AgScSe2 [P-3m1], thallium substituting for scandium
functional: ML-r2SCAN with HSE06 band edges
remark: further charges may be stable
E(0/1-) - E_VBM: 0.34 eV

NaPbB5O9 [P21/c], nitrogen substituting for oxygen
functional: ML-DD-RSH-CAM
remark: further charges may be stable
E(0/1-) - E_VBM: 2.81 eV

ZrTiPbSe2O9 [P212121], gallium substituting for titanium
functional: ML-r2SCAN with HSE06 band edges
remark: further charges may be stable
E(0/1-) - E_VBM: 0.99 eV

Ba2Sr6Mg9S18 [P42/mcm], lithium substituting for strontium
functional: ML-r2SCAN+rVV10 with HSE06 band edges
remark: further charges may be stable
E(0/1-) - E_VBM: 0.55 eV

Ba2SiO4 [Pnma], aluminum substituting for silicon
functional: ML-HSE06
remark: further charges may be stable
E(0/1-) - E_VBM: 1.00 eV

ZrF4 [P21/c], sulfur substituting for fluorine
functional: ML-HSE06
remark: further charges may be stable
E(0/1-) - E_VBM: 5.22 eV

RbCaPO4 [P21/m], V on O's site
functional: ML-r2SCAN with HSE06 band edges
remark: further charges may be stable
E(0/1-) - E_VBM: 4.88 eV

YOF [R-3m], nitrogen substituting for oxygen
functional: ML-r2SCAN with HSE06 band edges
remark: further charges may be stable
E(0/1-) - E_VBM: 2.44 eV

ZrSnO4 [Cmmm], Al on Zr's site
functional: ML-r2SCAN with HSE06 band edges
remark: further charges may be stable
E(0/1-) - E_VBM: 0.97 eV

Cu3ScSe3 [R-3], selenium vacancy
functional: ML-r2SCAN with HSE06 band edges
remark: further charges may be stable
E(0/1-) - E_VBM: 1.15 eV

Sr2O(CN2) [R-3m], lithium substituting for strontium
functional: ML-HSE06
remark: further charges may be stable
E(0/1-) - E_VBM: 0.65 eV

CaSiAs2S6 [Cm], arsenic on the silicon site
functional: ML-DD-RSH-CAM
remark: further charges may be stable
E(0/1-) - E_VBM: 1.83 eV

Ca3Zn3Sb4 [I-43d], Ca on Sb's site
functional: ML-HSE06
remark: further charges may be stable
E(0/1-) - E_VBM: 0.30 eV

Sc2AlN3 [Imm2], Al vacancy
functional: ML-HSE06
remark: further charges may be stable
E(0/1-) - E_VBM: 0.68 eV

Ag2Al2TeO3 [C2], tellurium on the aluminum site
functional: ML-r2SCAN with HSE06 band edges
remark: further charges may be stable
E(0/1-) - E_VBM: 1.33 eV

NaAg3Sc4S8 [C2], S vacancy
functional: ML-r2SCAN+rVV10 with HSE06 band edges
remark: further charges may be stable
E(0/1-) - E_VBM: 1.79 eV

La4Hf3O12 [P1], Ta on Hf's site
functional: ML-DD-RSH-CAM
remark: further charges may be stable
E(0/1-) - E_VBM: 6.02 eV

BiScSe3 [P21/m], Se on Bi's site
functional: ML-r2SCAN+rVV10 with HSE06 band edges
remark: further charges may be stable
E(0/1-) - E_VBM: 0.57 eV

Cu2InAlS4 [I-4], Mg on In's site
functional: ML-DD-RSH-CAM
remark: further charges may be stable
E(0/1-) - E_VBM: 0.77 eV

Mg2(BO3)F [Pnma], nitrogen substituting for oxygen
functional: ML-r2SCAN with HSE06 band edges
remark: further charges may be stable
E(0/1-) - E_VBM: 3.02 eV

Mg5Ge2N6 [P212121], cesium substituting for magnesium
functional: ML-r2SCAN with HSE06 band edges
remark: further charges may be stable
E(0/1-) - E_VBM: 1.44 eV

ordered Mg0.75Zn0.25O [Pmmm], lithium substituting for magnesium
functional: ML-r2SCAN with HSE06 band edges
remark: further charges may be stable
E(0/1-) - E_VBM: 0.76 eV

double perovskite NaNd2IrO6, oxygen vacancy
functional: ML-HSE06
remark: further charges may be stable; 4f levels left out
E(0/1-) - E_VBM: 1.47 eV

ordered GaSb0.5As0.5 [I-42d], antimony self-interstitial
functional: ML-r2SCAN+rVV10 with HSE06 band edges
remark: further charges may be stable
E(0/1-) - E_VBM: 0.72 eV

SiMg2 [P42/nmc], magnesium vacancy
functional: ML-HSE06
remark: further charges may be stable
E(0/1-) - E_VBM: 0.04 eV

GeS2 [I-42d], zinc substituting for germanium
functional: ML-HSE06
remark: further charges may be stable
E(0/1-) - E_VBM: 1.04 eV

BaBeTe2 [Cmcm], potassium substituting for barium
functional: ML-r2SCAN with HSE06 band edges
remark: further charges may be stable
E(0/1-) - E_VBM: 0.08 eV

BaF2 [Pnma], S on F's site
functional: ML-HSE06
remark: further charges may be stable
E(0/1-) - E_VBM: 4.39 eV

AgP10 [Pnnm], phosphorus vacancy
functional: ML-r2SCAN+rVV10 with HSE06 band edges
remark: further charges may be stable
E(0/1-) - E_VBM: 0.71 eV

Li3TaS4 [P-43m], sulfur self-interstitial
functional: ML-r2SCAN+rVV10 with HSE06 band edges
remark: further charges may be stable
E(0/1-) - E_VBM: 3.35 eV

SrGeTeO6 [P312], antimony substituting for tellurium
functional: ML-HSE06
remark: further charges may be stable
E(0/1-) - E_VBM: 1.25 eV

RbNa2BO3 [Pmmn], nitrogen substituting for oxygen
functional: ML-HSE06
remark: further charges may be stable
E(0/1-) - E_VBM: 3.18 eV